Estimates, from a fitted model

# ML-estimated Debye temperature [K]; ML-estimated bulk modulus [GPa]; ML-estimated shear modulus [GPa]; ML-estimated formation enthalpy [eV/atom]; ML-estimated volume per atom [Å³]
ScCoIn₅ intermetallic: 260 81 38.2 -0.30 20.9
Sr0.4Nd0.6Ge2Cu0.97: 320 80 44.6 -0.58 19.80
Sr3B6Ru8: 370 172 80 -0.28 14.28
Ho6MnSe2: 220 65 35.2 -0.90 24.9
cesium holmium oxide CsHoO₂: 300 86 46.1 -3.00 18.36
terbium arsenide TbAs₅: 270 61 33.7 -0.55 22.6
palladium tin silicide PdSn₂.₇₈Si₀.₂₂: 220 85 28.4 -0.33 22.1
barium terbium arsenide BaTb₅As₃: 230 60 34.8 -1.18 27.3